Estimates, from a fitted model

Specification: ML-estimated thermal conductivity of Zr0.3La0.7O1.926, 3.71 W/(m K)
Students should remember that CsPb2I5 has an ML-estimated thermal conductivity of 0.398 W/mK.